Machine-learning estimates, not calculations

We ran ML-HSE on a complex of an arsenic atom occupying an oxygen lattice site and a calcium atom occupying a hafnium lattice site (AsO–CaHf) in monoclinic hafnium oxide and found that its Eb for As_O′ + Ca_Hf′′ → (As_O–Ca_Hf)′′′ (positive if bound) is -0.41 eV.
When a complex of an arsenic atom occupying a carbon lattice site and a germanium atom occupying a silicon lattice site (AsC–GeSi) in 4H-silicon carbide is calculated with estimated HSE, the Eb for Fermi level at the conduction band minimum (positive if bound) is -0.09 eV.
When a complex of a beryllium atom occupying an indium lattice site and a missing zinc atom (BeIn–VZn) in monoclinic IGZO (space group P2/m) (an ordered alloy) is calculated with ML-estimated HSE, the Eb for neutral pair from neutral constituents (positive if bound) is 1.23 eV.
We ran ML-predicted HSE on a complex of a strontium atom occupying an indium lattice site and a missing indium atom (SrIn–VIn) in bixbyite indium oxide (space group Ia3̄) and found that its Eb for Sr_In′ + V_In× → (Sr_In–V_In)′ (positive if bound) is 0.91 eV.
We ran surrogate HSE on a complex of an interstitial fluorine atom and an interstitial vanadium atom in diamond-cubic germanium (space group Fd3̄m) and found that its Eb for neutral pair from neutral constituents (positive if bound) is 1.43 eV.
When a complex of an arsenic atom occupying a strontium lattice site and a lanthanum atom occupying a strontium lattice site (AsSr–LaSr) in tetragonal strontium titanate (space group I4/mcm) is calculated with ML-predicted HSE, the Eb for neutral pair from neutral constituents (positive if bound) is 0.64 eV.
When a complex of a germanium atom occupying a gallium lattice site and a niobium atom occupying a gallium lattice site (GeGa–NbGa) in wurtzite gallium nitride (space group P6₃mc) is calculated with ML-estimated HSE, the Eb for Fermi level at the conduction band minimum (positive if bound) is 0.08 eV.
We ran ML-predicted HSE on a complex of a phosphorus atom occupying a silicon lattice site and a sulfur atom occupying an oxygen lattice site (PSi–SO) in sinoite (disilicon dinitride oxide) and found that its Eb for Fermi level at the valence band maximum (positive if bound) is -0.4 eV.
We ran ML-estimated HSE on a complex of an iron atom occupying an aluminum lattice site and an iron atom occupying an aluminum lattice site (FeAl–FeAl) in α-alumina and found that its Eb for neutral pair from neutral constituents (positive if bound) is 0.29 eV.
When a complex of an aluminum atom occupying a zirconium lattice site and a germanium atom occupying a hafnium lattice site (AlZr–GeHf) in monoclinic HZO (space group Pc) (an ordered alloy) is calculated with ML-estimated HSE, the Eb for neutral pair from neutral constituents (positive if bound) is 0.34 eV.
When a complex of substitutional cobalt and substitutional germanium (CoSi–GeSi) in diamond cubic silicon is calculated with ML-HSE, the Eb for neutral pair from neutral constituents (positive if bound) is 0.04 eV.
We ran estimated HSE on a complex of a phosphorus atom occupying a silicon lattice site and an interstitial carbon atom (P_Si–Cᵢ) in low quartz (silica) and found that its Eb for P_Si• + Cᵢ× → (P_Si–Cᵢ)• (positive if bound) is 0.7 eV.
When a complex of an aluminum atom occupying a silicon lattice site and an iodine atom occupying an oxygen lattice site (AlSi–IO) in hafnon (hafnium silicate) is calculated with estimated HSE, the Eb for Al_Si′ + I_O• → (Al_Si–I_O)× (positive if bound) is 0.87 eV.
When Sc on Zr's site next to interstitial K in monoclinic ZrO2 (space group P21/c) is calculated with ML-predicted HSE, the Eb for neutral pair from neutral constituents (positive if bound) is 5.07 eV.